Surrogate-model predictions

surrogate r2SCAN+rVV10 gives cobalt monosilicide (110) [P2₁3] grown on silicon(110) [Fd3̄m] (remark: this method failed a lab check: work of separation) a work of separation of 2.44 J m-2. surrogate r2SCAN+rVV10 predicts that Zr₃Te(110) [I4̄] grown on YGe₃(010) [Cmcm] has a work of separation of 4.21 J m-2. surrogate r2SCAN+rVV10 gives the interface between gold(001) and sodium tantalate (010) (remark: this method failed a lab check: a work of adhesion's change between two substrates) a work of separation of 0.62 J m-2. surrogate r2SCAN+rVV10 gives gallium(001) [Cmce] grown on titanium diboride (0001) [P6/mmm] a work of separation of 3.94 J m-2. surrogate r2SCAN+rVV10 gives Mn₃Ga(001) [I4/mmm] grown on potassium fluoride (100) [Fm3̄m] (remark: this method failed a lab check: work of separation) a work of separation of 0.49 J m-2. surrogate r2SCAN+rVV10 predicts that vanadium nitride (100) [Fm3̄m] grown on MnGa(001) [P4/mmm] has a work of separation of 2.95 J m-2. surrogate r2SCAN+rVV10 gives the interface between platinum(001) and tungsten disilicide (101) (remark: this method has passed no lab check, and failed one on pairs that react) a work of separation of 4.76 J m-2. surrogate r2SCAN+rVV10 predicts that iron carbide (010) [Pnma] grown on nickel monoaluminide (110) [Pm3̄m] has a work of separation of 3.55 J m-2. surrogate r2SCAN+rVV10 gives dirhodium phosphide (110) [Fm3̄m] grown on trinickel phosphide (110) [I4̄] a work of separation of 2.71 J m-2. surrogate r2SCAN+rVV10 predicts that P213 FeSi(100) on P63/mmc MoTe2(0001) has a work of separation of 1.09 J m-2. surrogate r2SCAN+rVV10 predicts that I4/mmm Sm2O2Te(101) on Pmn21 Ag3PSe4(010) has a work of separation of 0.65 J m-2. surrogate r2SCAN+rVV10 predicts that P4/mmm CoPt(100) on Pbcn BiVO4(010) (remark: this method failed a lab check: work of separation) has a work of separation of 1.3 J m-2. surrogate r2SCAN+rVV10 predicts that Fm-3m TaN(100) on C2/m TiO(20-1) has a work of separation of 1.76 J m-2. surrogate r2SCAN+rVV10 predicts that Pm-3m NbRh3(100) on Ibam SiSe2(110) (remark: this method failed a lab check: work of separation) has a work of separation of 1.86 J m-2. surrogate r2SCAN+rVV10 predicts that YPd₃(110) [Pm3̄m] grown on lithium zinc phosphide (110) [F4̄3m] (remark: this method failed a lab check: work of separation) has a work of separation of 2.46 J m-2. surrogate r2SCAN+rVV10 predicts that zirconium ditelluride (0001) [P3̄m1] grown on K₂PtS₂(011) [Immm] (remark: this method failed a lab check: work of separation) has a work of separation of 0.38 J m-2. surrogate r2SCAN+rVV10 predicts that P-3m1 Ti2O(01-11) on Cmcm NbB(010) has a work of separation of 3.42 J m-2. surrogate r2SCAN+rVV10 gives NbIr₃(110) [Pm3̄m] grown on titanium monoxide (201̄) [C2/m] a work of separation of 4.15 J m-2. surrogate r2SCAN+rVV10 predicts that PdCoO₂(0001) [R3̄m] grown on palladium monosilicide (011) [Pnma] has a work of separation of 4.3 J m-2. surrogate r2SCAN+rVV10 gives I4/mmm Gd2BiO2(001) on Fd-3m YPt2(100) a work of separation of 2.93 J m-2. surrogate r2SCAN+rVV10 predicts that Pm(0001) [P6₃/mmc] grown on boron subarsenide (0001) [R3̄m] (remark: this method failed a lab check: work of separation) has a work of separation of 3.4 J m-2. surrogate r2SCAN+rVV10 gives P6/mmm YGa2(11-20) on P-6m2 NbN(10-11) a work of separation of 2.77 J m-2. surrogate r2SCAN+rVV10 gives CoGa(110) [Pm3̄m] grown on scandium arsenide (100) [Fm3̄m] a work of separation of 1.72 J m-2. surrogate r2SCAN+rVV10 predicts that silver gallium sulfide (101) [I4̄2d] grown on lanthanum oxybromide (001) [P4/nmm] has a work of separation of 0.23 J m-2.